# Learned estimates of DFT results for possibly hypothetical materials (not calculations)

At the ML-r2SCAN+rVV10 level, rhombohedral Ca₃HgO₄ [R3̄, rhombohedral] shows a ΔHf of -2.5 eV per atom.
According to ML-r2SCAN+rVV10, amorphous Al98Te2 oxide (remark: a learned potential made the glass) has a formation energy per atom (E_form) of -3.2 eV per atom.
According to an ML model of a learned potential, amorphous Ge14Ga12S74 has a ρ of 2.5 g/cm³.
At the ML-r2SCAN+rVV10 level, a (001)-oriented triclinic C₁₈H₁₆HgN₁₄O₂ surface [P1̄, triclinic] (from the bulk band edges) shows an ionisation energy of 6.2 eV.
According to ML-DFT (r2SCAN), Ag3ZnGa12 [P4/mmm] has an estimated band-gap energy of 0.0 eV.
At the ML-r2SCAN+rVV10 with HSE06 band edges level, a Cu vacancy (V_Cu) in trigonal YCuTe₂ [P3m1, trigonal] (defect formation energy minimized over growth conditions) (remark: further charges may be stable) shows a formation energy ΔEf with the Fermi level at the center of the bandgap of -0.4 eV.
At the ML-DFT (r2SCAN) level, tetragonal La₁₂Zn₅Sn [P4₂/mnm, tetragonal] shows an estimated band-gap energy of 0.0 eV.
At the ML-DFT (r2SCAN) level, ScCoRhHf [F-43m] shows a modulus of rigidity of 72 GPa.
At the ML-r2SCAN+rVV10 level, K2USb2S6 [C2/m] (temperature: 300) shows an isotope-pure κph at room temperature, averaged over directions (BTE, r2SCAN) of 1.2 W/mK.
At the ML-r2SCAN+rVV10 level, Ba2ScAg5SnPt2Se12 [P-1] (at 300 K) shows a lattice thermal conductivity κl in the absence of isotopic disorder of 0.5 W/mK.
According to an ML model of the study of adsorption in HSE06+D4 (starting from r2SCAN's structures), a (111)-oriented cubic AlMo₃ surface [Pm3̄m, cubic] has a CO adsorption energy (HSE06+D4) of -2.5 eV.
At the ML-r2SCAN+rVV10 level, tetragonal TiMn₂SnP₂Au₂ [I4mm, tetragonal] shows a plasma energy ħω_p of 3.3 eV.
At the ML-r2SCAN+D4 level, Mg2Sc2Cu4SiSe9 [P21/c] shows an estimated band-gap energy of 1.2 eV.
At the ML-DFT (r2SCAN) level, a (121̄)-oriented monoclinic RhNP surface [P2₁/m, monoclinic] shows a work function of 5.1 eV.
According to ML-hybrid DFT (HSE06), monoclinic K₂LaF₅ [P2₁/c, monoclinic] has an estimated band-gap energy of 9.0 eV.
According to ML-DFT (r2SCAN), P solute in Al at 500 K has a GB segregation free energy of -0.6 eV.